Learned estimates of DFT results for real and hypothetical materials

| formula | space group | method | saturation magnetic polarisation J_s [T] |
|---|---|---|---|
| La8Co2In | C2/m, #12 | ML-r2SCAN | 0.022 |